# A fitted model's guesses for possibly hypothetical materials (not first-principles results)

## monoclinic Cu2SiS3(010) on top of cubic BaZrO3(100), lattice match 3
ML-r²SCAN+rVV10 with HSE06 band edges results
VBO (film relative to the substrate): 1.9 eV

## Aea2 Si2CN4(100) on I4/mmm BaO2(001)
ML-r²SCAN+rVV10 with HSE06 band edges results
VBO (film relative to the substrate): -0.2 eV

## cubic LaAlO3(100) on top of hexagonal MoTe2(0001), lattice match 2
ML-r²SCAN+rVV10 with HSE06 band edges results
VBO (film relative to the substrate): -1.3 eV

## rhombohedral LiCoO2(10-14) on top of tetragonal BaTiO3(110)
ML-r²SCAN+rVV10 with HSE06 band edges results
VBO (film relative to the substrate): 1.3 eV

## trigonal BaZnO2(01-12) on top of cubic Gd3Ga5O12(110)
ML-r²SCAN+rVV10 with HSE06 band edges results
remark: 4f levels left out
VBO (film relative to the substrate): 1.0 eV

## cubic InP(110) on top of monoclinic Y2Si2O7(110)
ML-r²SCAN+rVV10 with HSE06 band edges results
VBO (film relative to the substrate): 2.9 eV

## Fm-3m AgCl(100) on P42/mnm GeO2(110)
ML-r²SCAN+rVV10 with HSE06 band edges results
VBO (film relative to the substrate): 2.5 eV

## PbFCl-type BaHBr(001) on top of wurtz-stannite Cu2CdSiSe4(010)
ML-r²SCAN+rVV10 with HSE06 band edges results
VBO (film relative to the substrate): -0.8 eV

## P3121 Te(10-10) on C2/m Sc2Si2O7(010), fit 3
ML-r²SCAN+rVV10 with HSE06 band edges results
VBO (film relative to the substrate): 2.8 eV

## monoclinic AlGa3N4(010) [wurtzite (11-20)] on top of rhombohedral Al2O3(01-12)
ML-r²SCAN+rVV10 with HSE06 band edges results
VBO (film relative to the substrate): 1.8 eV

## rhombohedral KLaO2(10-14) on top of rhombohedral RbSmSe2(11-20)
ML-r²SCAN+rVV10 with HSE06 band edges results
remark: 4f levels left out
VBO (film relative to the substrate): -1.3 eV

## Fm-3m CaF2(110) on Pn-3m Cu2O(110), fit 2
ML-r²SCAN+rVV10 with HSE06 band edges results
VBO (film relative to the substrate): -4.9 eV